amorphous Ga71Si29 oxynitride with 12% N by ML-r2SCAN (remark: a learned potential made the glass) => static dielectric constant 9
tetragonal Zn$_{3}$Mo intermetallic (space group I4/mmm, no. 139) by ML-PBEsol+SOC => resistivity at 300 K 18 μΩ cm
solid solution of nitrogen in aluminum at a temperature of 400 K by ML-r2SCAN => free energy of segregation to grain boundaries -0.4 eV
LiAlHPO3 (space group Cc) by ML-r2SCAN+rVV10 => hole mass 3 m_e
tetragonal NdY$_{3}$Ge$_{4}$O$_{14}$ (space group P-42$_{1}$m, no. 113) by ML-r2SCAN, with HSE06's ε∞ => static dielectric constant 13
rhombohedral RaSrNI (space group R-3m, no. 166), $\mathrm{V_{I}}^{×}$ defect, I-rich by ML-r2SCAN => formation energy 3.6 eV
AlGaAs (Al fraction 0.25)/GaSb heterostructure on a (110) GaP substrate by ML-HSE06+SOC (remark: this method failed a lab check) => electron barrier from the first layer into the second -0.3 eV
tetragonal CdGeP$_{2}$ (space group I-42d, no. 122) by ML-r2SCAN => static dielectric constant 13
Fm-3m Ag(100) on I4/mmm La2O2Te(103) by ML-r2SCAN+rVV10 (remark: this method failed a lab check) => work of separation 0.9 J/m²
Hf$_{5}$Te$_{4}$(110) [I4/m]/SnO(001) [P4/nmm] interface by ML-r2SCAN+rVV10 (remark: this method failed a lab check) => work of separation 0.5 J/m²
AlInAs$_{2}$(112) [P-4m2] [zincblende (110)] covered by Si$_{3}$Ge(210) [P-4m2] [diamond structure (310)] by ML-r2SCAN+rVV10 with HSE06 band edges => valence offset (film less substrate) 0.5 eV
orthorhombic Pt$_{2}$TiGe (platinum titanium germanide) (space group Pmmn, no. 59) by ML-r2SCAN => plasma frequency 3.3 eV
monoclinic Hf$_{2}$ZrTa$_{2}$Fe$_{2}$Os$_{5}$Ir$_{3}$Al$_{5}$ (space group C2, no. 5) by ML-HSE06 => predicted band gap 1.2 eV
triclinic Cd$_{16}$O$_{3}$S$_{13}$ (space group P-1, no. 2) by ML-r2SCANh => electronic permittivity 5.5
melt-quenched amorphous Hf$_{0.54}$La$_{0.46}$O$_{0.658}$N$_{0.742}$ by ML-r2SCAN+rVV10 (remark: a learned potential made the glass) => Young's modulus 104 GPa
hexagonal Zr$_{6}$FeSi$_{2}$ (zirconium iron silicide) (space group P-62m, no. 189) by ML-r2SCAN, quasi-harmonic to first order => mean linear thermal expansion at 300 K by r2SCAN 8 10⁻⁶/K
monoclinic MgCd(AsO$_{4}$)F (space group C2/c, no. 15) by ML-r2SCAN => electron effective mass 0.4 m_e
monoclinic Bi$_{2}$IrO$_{5}$ (bismuth iridium oxide) (space group C2/c, no. 15), (010) surface by ML-r2SCAN+rVV10 => surface energy 0.8 J/m2
orthorhombic NaScGeWS$_{8}$ (space group C222, no. 21) by ML-HSE06 => predicted band gap 2.2 eV
F-43m ScPtSb(100) on Fm-3m Cs2PbCl6(111) by ML-r2SCAN+rVV10 with HSE06 band edges => valence offset (film less substrate) 2.7 eV
orthorhombic Li$_{6}$Ca$_{2}$Cr$_{3}$O$_{14}$ (lithium calcium chromium oxide) (space group Pnma, no. 62) by ML-r2SCAN+U => shear modulus 29 GPa
triclinic Al$_{6}$TeO$_{12}$ (space group P1, no. 1) by ML-HSE06 => predicted band gap 5.0 eV
K(110) coating on TeO$_{2}$(101) (paratellurite structure) by ML-r2SCAN+rVV10 with HSE06 band edges => electron barrier 0.9 eV
film of BaSi on GaAs(110) by ML-r2SCAN => interface energy -0.6 J/m²
Tm2S3 (space group C2) by ML-r2SCAN+rVV10 => electron effective mass 0.5 m_e
triclinic RbAs$_{2}$S$_{4}$ (space group P1, no. 1) by ML-r2SCAN+rVV10 => formation energy -0.5 eV/atom
orthorhombic IrGe$_{2}$ (iridium germanide) (space group Cmce, no. 64) by ML-r2SCAN => mean linear thermal expansion at 300 K 10 ppm/K
triclinic Na$_{4}$TeO$_{5}$ (space group P-1, no. 2) by ML-r2SCAN => static dielectric constant 8
ZrSe$_{2}$ monolayer/CoSi$_{2}$(110) interface by ML-r2SCAN+rVV10 with HSE06 band edges (remark: this method failed a lab check) => electron barrier 0.3 eV
Lu2W3O12 (space group Pc), (010) surface, from the bulk band edges by ML-HSE06 => ionization potential 9.9 eV
Rh(110) [Fm-3m] deposited on SnS$_{2}$(0001) [P-3m1] by ML-r2SCAN+rVV10 with HSE06 band edges (remark: this method failed a lab check) => electron barrier 0.6 eV
film of Au$_{5}$Sn on InGaP$_{2}$(001) by ML-r2SCAN with HSE06 band edges (remark: this method failed a lab check) => electron barrier 1.0 eV